Surrogate-model predictions for materials that may not exist (not calculations):

| Compound | Symmetry | Functional | Remark | Result |
|---|---|---|---|---|
| RbLiNb2O4 | P-3m1 | ML-DFT-r2SCAN | - | incompressibility 156 GPa |
| amorphous In-Sn-O (cation ratio In:Sn = 64:36) | - | ML-DFT-r2SCAN | a learned potential made the glass | static relative permittivity ε_r 15.7 |